Within ML-DFT (r2SCAN), Mg2BN2Br (C2/c) is found to have a conduction-band Fröhlich electron–phonon coupling constant of 1.80.